Estimates from a network trained on simulations for real and hypothetical materials (not first-principles results)

With ML-r2SCAN, we obtain for Na3In3SnS8 (R-3m) a predicted energy band gap of 1.81 eV.